Machine-learning estimates, not calculations

At the surrogate HSE06 level, the Ba_Al-K_i pair in θ-Al2O3 shows a pair binding energy (Ba_Al(-1) + K_i(+1) → Ba_Al–K_i(0)) of 0.87 eV.

At the estimated HSE06 level, a complex of a single B atom replacing Al and the As_N substitutional defect at nearest-neighbour separation in wurtzite AlN shows a binding energy associated with As_N(+2) + B_Al(0) → As_N–B_Al(+2) of 1.97 eV.

According to ML-predicted HSE06, Zr on the Hf sublattice in the first coordination shell of the Ta_Zr substitutional defect in Hf0.5Zr0.5O2 in hafnia's polar orthorhombic form, with Hf and Zr in alternate (001) planes (remark: shallow levels aren't counted) has a transition level above valence band (-1/-3) of 5.21 eV.

At the ML-HSE06 level, an extra, interstitial sodium atom beside an extra, interstitial fluorine atom in 4H-SiC (P63mc) shows a binding energy of the +2 complex of 0.13 eV.

At the estimated HSE06 level, the C_N-In_Si complex in β-Si3N4 shows an energy released by the reaction C_N(+1) + In_Si(-1) → C_N–In_Si(0) of 1.01 eV.

According to surrogate HSE06, the Sr_Hf-Fe_i complex in monoclinic HfO2 has a binding energy (positive if they attract) (Fermi level at the host's own trapped hole's level) of -0.49 eV.

At the surrogate HSE06 level, Ge on the Zr sublattice directly beside the P_Zr substitutional defect in monoclinic ZrO2 shows a complex binding energy, Ge_Zr(0) + P_Zr(+1) → Ge_Zr–P_Zr(+1) of 0.65 eV.

According to ML-predicted HSE06, Be on the Mo sublattice as a nearest neighbour of substitutional Sn on the Mo site in bulk 2H-MoS2 (remark: shallow levels aren't counted) has a ε(-2/-3) referenced to the valence band edge of 1.34 eV.

According to estimated HSE06, the Ga monovacancy as a nearest neighbour of a single Cd atom replacing Ga in zinc-blende GaSb (remark: shallow levels aren't counted) has a -2/-3 thermodynamic level (from VBM) of 0.53 eV.

According to estimated HSE06, Nb substituting for Ga and one C atom in place of a host Ga atom on neighbouring sites in wurtzite GaN has a binding energy (positive if they attract) (Fermi level at mid-gap) of -0.08 eV.

According to ML-predicted r2SCAN, Ta in interstitial configuration [+4] in ZnS (zinc-blende) has a kinetic barrier to long-range diffusion of 1.51 eV.

At the surrogate HSE06 level, N atom at an interstitial site carrying total charge -1 in Ga2O3 (β-phase) shows a rate-limiting migration barrier of 1.51 eV.

At the surrogate HSE06 level, Sr on Zn's site next to interstitial Cl in wurtzite ZnO (P63mc) shows a neutral complex dissociation energy of 0.19 eV.